Machine-learning estimates, not calculations

crystal	space group	case	functional	diffusion barrier [eV]
SiC	F-43m	As_Si + V_Si complex carrying total charge +2, 3C	surrogate HSE06	6.92